Estimated by a model fitted to DFT

crystal, method, remark, work of separation per unit area [J m⁻²]
film of tetragonal BiOCl(001) on SnSe(010) [Cmcm], ML-estimated r²SCAN+rVV10, -, 0.28
film of tetragonal Sn(100) on tetragonal AgAlS2(103), ML-estimated r²SCAN+rVV10, this method failed a lab check: work of separation, 0.63